| Formula | Symmetry | Method | Formation enthalpy with spin-orbit coupling [eV/atom] |
|---|---|---|---|
| Sr4Rh2HfO9 | P321 | ML-DFT (r2SCAN) | -2.64 |